Estimated by a model fitted to DFT

| crystal | space group | case | method | remark | result |
|---|---|---|---|---|---|
| baddeleyite (O$_{2}$Zr) | - | substitutional silicon impurity at the oxygen site next to vanadium in an interstitial position | estimated HSE06 hybrid DFT | - | pairing energy ($\mathrm{Si_{O}}^{+}$ + $\mathrm{vanadium_{i}}^{2+}$ -> ($\mathrm{Si_{O}}$–$\mathrm{vanadium_{i}}$)$^{3+}$, isolated defects minus complex) 0.93 eV |
| 4H-SiC | - | Bi on C's site next to O on C's site | ML-estimated HSE06 | shallow levels aren't counted | +1/0 ionization level above the VBM 2.66 eV |
| cubic BN | - | Fe_B-Nb_B complex | estimated HSE06 | shallow levels aren't counted | thermodynamic +1/0 level above the valence band 3.52 eV |
| HfZrO4 | Pc | complex of Be at a Hf site and a missing O atom, an ordered alloy | estimated HSE06 | - | binding energy with the Fermi level at the host's own trapped hole's level 1.26 eV |
| monoclinic HfO2 | P21/c | B on Hf's site next to interstitial Cu | ML-estimated HSE06 | shallow levels aren't counted | thermodynamic charge transition level (+3/+2) from the valence band 0.2 eV |
| wurtzite AlN | P63mc | Ti on Al's site next to interstitial Mn | surrogate HSE06 | - | binding energy (positive if they attract) (Ti_Al(+1) + Mn_i(+1) → Ti_Al–Mn_i(+2)) -0.12 eV |
| β-Ga2O3 | - | complex of C substituting for Ga and a F atom at an interstitial site | surrogate HSE06 | shallow levels aren't counted | ε(+2/+1) referenced to the valence band edge 0.46 eV |
| Si2N2O | Cmc21 | In atom at an interstitial site with charge +3, orthorhombic | ML-estimated HSE06 | - | long-range migration barrier 1.06 eV |
| α-quartz SiO2 | - | single C interstitial paired with one Na atom in place of a host Si atom at nearest-neighbour distance | surrogate HSE06 | shallow levels aren't counted | thermodynamic charge transition level (-2/-3) from the valence band 6.21 eV |
| zinc-blende InP | - | complex of a Cd_In substitution and Ga on the P site | estimated HSE06 | - | binding energy (attraction positive) for Cd_In(-1) + Ga_P(0) → Cd_In–Ga_P(-1) 0.3 eV |
| zinc-blende GaSb | - | Na on the Ga sublattice in the first coordination shell of Cl substituting for Sb | ML-HSE06 | - | charge-conserving binding energy for Cl_Sb(+2) + Na_Ga(-2) → Cl_Sb–Na_Ga(0) 1.85 eV |
| zinc-blende GaP | - | N on P's site next to Nb on Ga's site | surrogate HSE06 | - | binding energy at E_F = the valence band's top -0.03 eV |
| alpha-Al2O3 | - | complex of lithium on the aluminum site and an oxygen atom at an interstitial site | ML-estimated HSE06 | - | binding energy for E_F pinned at the valence band's top 1.14 eV |
| germanium | - | complex of a P_Ge substitution and a Li atom at an interstitial site | ML-predicted HSE06 | - | binding energy (positive if they attract) (P_Ge(+1) + Li_i(+1) + 2 e⁻ → P_Ge–Li_i(0)) 0.02 eV |
| CaF2 | Fm-3m | single Mn atom replacing Ca in the first coordination shell of an extra H atom between lattice sites | ML-predicted HSE06 | shallow levels aren't counted | thermodynamic charge transition level (0/-1) from the valence band 5.94 eV |
| InGaZnO4 | P2/m | Si on Zn's site next to a vacancy of Ga, an ordered alloy | surrogate HSE06 | shallow levels aren't counted | transition level above valence band (0/-1) 1.2 eV |
| diamond cubic Si | - | substitutional Pd on the Si sublattice next to an extra, interstitial Cr atom | ML-estimated HSE06 | - | binding energy in the neutral charge state 1.64 eV |
| zircon-type HfSiO₄ | - | vanadium diffusing interstitially, +3 charge state | ML-predicted HSE06 | - | migration barrier 0.78 eV |